Surrogate-model predictions for real and hypothetical materials (not first-principles results).

According to ML-r²SCAN+rVV10 with HSE06 band edges, Cmcm CaSO4(010) on F-43m GaAs(111)B, fit 2 has a valence offset (film less substrate) of -4.31 eV. At the ML-r²SCAN+rVV10 with HSE06 band edges level, Fm-3m PbSe(110) on P21/c Ca3MoO6(10-1) shows a valence offset (film less substrate) of 2.89 eV. According to ML-r²SCAN+rVV10 with HSE06 band edges, a film of Fm-3m Li2Se(110) on P-4m2 AlInP2(112) [zincblende (110)] has a valence offset (film less substrate) of -1.05 eV. At the ML-r²SCAN+rVV10 with HSE06 band edges level, a film of Fm-3m LiF(100) on I-42d CuBSe2(101) shows a valence offset (film less substrate) of -5.20 eV. According to ML-r²SCAN+rVV10 with HSE06 band edges, a film of Pnma GeS(001) on Pnma SrGd2O4(001) (remark: 4f levels left out) has a valence offset (film less substrate) of 2.30 eV. At the ML-r²SCAN+rVV10 with HSE06 band edges level, a film of Fm-3m Na2Se(111) on Cc Cu2GeS3(010) shows a valence offset (film less substrate) of -0.24 eV. According to ML-r²SCAN+rVV10 with HSE06 band edges, a film of Pnma GeS(100) on I-42d CuGaSe2(101) has a valence offset (film less substrate) of 0.10 eV. At the ML-r²SCAN+rVV10 with HSE06 band edges level, a film of Fm-3m MgO(100) on Pnma CsPbBr3(010) shows a valence offset (film less substrate) of -0.81 eV. According to ML-r²SCAN+rVV10 with HSE06 band edges, Fm-3m CaF2(110) on P-4m2 Si3Ge(112) [diamond structure (110)] has a valence offset (film less substrate) of -6.36 eV. At the ML-r²SCAN+rVV10 with HSE06 band edges level, a film of Fm-3m BaTe(100) on R-3m CdCl2(0001) shows a valence offset (film less substrate) of 4.32 eV. At the ML-r²SCAN+rVV10 with HSE06 band edges level, Pmn21 Te2SO7(010) on P42/mnm ZnF2(100) shows a valence offset (film less substrate) of 0.31 eV. According to ML-r²SCAN+rVV10 with HSE06 band edges, a film of P-4m2 AlInAs2(001) [zincblende (100)] on F-43m InP(100) has a valence offset (film less substrate) of 0.15 eV. At the ML-r²SCAN+rVV10 with HSE06 band edges level, a film of Pm-3m ScF3(100) on I-4 ZnIn2Se4(100) shows a valence offset (film less substrate) of -4.96 eV. At the ML-r²SCAN+rVV10 with HSE06 band edges level, Pnma Zr3N4(101) on F-43m ZnTe(100) shows a valence offset (film less substrate) of -0.90 eV. At the ML-r²SCAN+rVV10 with HSE06 band edges level, a film of P63mc BeO(10-10) on Pnma SnSe(100) shows a valence offset (film less substrate) of -3.95 eV. At the ML-r²SCAN+rVV10 with HSE06 band edges level, a film of Pnna BiTaO4(010) on Pmc21 AlGaN2(100) [wurtzite (11-20)] shows a valence offset (film less substrate) of -1.69 eV. According to ML-r²SCAN+rVV10 with HSE06 band edges, a film of P4/nmm SmSF(001) on P4/nmm BaHCl(001) (remark: 4f levels left out) has a valence offset (film less substrate) of 0.02 eV. At the ML-r²SCAN+rVV10 with HSE06 band edges level, a film of Fd-3m Ge(111) on P-3m1 Pr2O3(0001), fit 3 (remark: 4f levels left out) shows a valence offset (film less substrate) of 3.14 eV. At the ML-r²SCAN+rVV10 with HSE06 band edges level, a film of P-4m2 Ga2AsP(001) [zincblende (100)] on I4/mmm Ba2ZnN2(001) shows a valence offset (film less substrate) of 0.33 eV. According to ML-r²SCAN+rVV10 with HSE06 band edges, P63mc InN(0001)A on F-43m InP(110) has a valence offset (film less substrate) of -0.42 eV. At the ML-r²SCAN+rVV10 with HSE06 band edges level, a film of P-4m2 InGaSb2(001) [zincblende (100)] on Pnma Sb2Se3(100), fit 2 shows a valence offset (film less substrate) of 1.34 eV. At the ML-r²SCAN+rVV10 with HSE06 band edges level, a film of Fm-3m NaCl(100) on Fm-3m Ar(100) shows a valence offset (film less substrate) of 3.54 eV. At the ML-r²SCAN+rVV10 with HSE06 band edges level, a film of P41212 SiO2(101) on Pnna GeAsSe(001) shows a valence offset (film less substrate) of -2.84 eV. According to ML-r²SCAN+rVV10 with HSE06 band edges, a film of P-3m1 La2O3(0001) on Fdd2 PtF4(010) has a valence offset (film less substrate) of 1.17 eV.